Neural-network predictions (not calculations)

At the ML-r2SCAN meta-GGA level, Nb<sub>4</sub>BC<sub>2</sub> in Cmcm shows an imaginary part of the interband dielectric function at 0.75 eV of 52.
At the ML-r2SCAN meta-GGA level, VCr<sub>11</sub>Ga<sub>2</sub>Ge<sub>2</sub>B<sub>4</sub> in P-43m shows an imaginary part of the interband dielectric function at 0.75 eV of 34.8.